Surrogate-model predictions

| compound | symmetry | system | functional | remark | result |
|---|---|---|---|---|---|
| SiC | P63mc | diffusing Zr interstitials in the +2 charge state, 4H | surrogate r2SCAN | - | migration enthalpy 2.33 eV |
| monoclinic hafnium oxide | - | vanadium interstitial migration, q = +3 | surrogate r²SCAN | - | migration barrier 2.56 eV |
| SiO2 | P3221 | interstitial Ge in the -2 charge state, α-quartz | estimated HSE06 | - | long-range migration barrier 0.95 eV |
| α-Al2O3 | - | Cd on Al's site next to In on Al's site | surrogate HSE06 | - | Fermi-level-dependent binding energy at mid-gap 0.02 eV |
| bulk 2H-MoS2 | - | Al_Mo substitutional defect immediately neighbouring the Ag_Mo substitutional defect | surrogate HSE06 | - | binding energy for all-neutral constituents 0.75 eV |
| beta-Ga2O3 | C2/m | Hf at a site normally held by Ga as a nearest neighbour of the Mo_Ga substitutional defect | ML-estimated HSE06 | - | binding energy (positive if they attract) (Hf_Ga(+1) + Mo_Ga(0) → Hf_Ga–Mo_Ga(+1)) 0.07 eV |
| fluorite CaF2 | - | B on Ca's site next to interstitial Be | surrogate HSE06 | shallow levels aren't counted | thermodynamic +3/+1 level above the valence band 5.3 eV |
| bixbyite In2O3 | - | Re at a site normally held by In and substitutional Mn on the In site side by side | ML-HSE06 | - | stabilization energy of the pair in Mn_In(0) + Re_In(+2) → Mn_In–Re_In(+2) 0.35 eV |